Estimates, from a fitted model

Columns: ML-estimated energy gap [electronvolts]; ML-estimated volume per atom [Å³]; ML-estimated thermal conductivity [W m⁻¹ K⁻¹]
BiOCl0.8I0.2 is 2.37 20.0 0.93
Cd1.5Zn1.5In2S6 is 2.74 23.3 2.35
Mg2As0.6P1.4O7 is 6.70 11.06 3.56
La12B6Te17 is 1.13 29.6 2.20
Al0.85Ga0.15As0.4Sb0.6 is 1.50 26.2 8.5
Yb2Na0.25Te4.75O13 is 3.01 15.17 1.82
Al0.92Ga0.08ICl6 is 2.67 29.3 0.91
Cs3Bi0.92Sb1.08Br9 is 2.38 38.5 0.247
Hg0.94Zn0.06Pt2Se3 is 0.65 21.1 1.21
Zn2CdAs2Se6S2 is 1.91 25.3 0.85
Cs3Rb2ZnCd3Br13 is 4.04 36.2 0.347
YRuOTe is 0.77 18.45 8.0
In2FeS3.8Se0.2 is 1.39 22.2 2.08
AgGaO2F4 is 2.35 12.86 2.66
ErInSe2O7 is 4.42 14.50 1.77
CsPrZnS3 is 3.20 28.1 0.93
RbEuH3 is 2.17 19.77 3.06
RbScSe2S6 is 1.96 26.3 0.94
CuHgAlTe3 is 1.12 28.8 0.97
C4N5S3Br2.25Cl0.75 is 2.94 18.99 1.91
BaHfSe2.4S0.6 is 1.59 27.1 0.97
Rb2Cd5Sb4 is 0.41 31.5 0.86
Ca1.85Ba0.15InSbSe5 is 1.82 26.9 0.63
Sr3W0.9Mo0.1N4 is 2.39 18.32 2.50
Rb0.75Cs0.25InO2 is 3.43 17.13 2.70
HgSnBr is 1.47 30.2 2.83
Ti0.4Ge0.6O2 (P42/mnm, No. 136) is 3.27 9.77 9.7
V2.87Ta0.13P4O15 is 2.15 12.03 4.79
Sr3In2(PO4)4 is 4.35 12.93 1.88
Tl2PtC3.8O0.2N4 is 3.12 19.88 1.60
Cd2C2S3I4 (P21/c) is 2.81 28.9 0.81
LiPb3Br6Cl is 3.59 29.1 0.330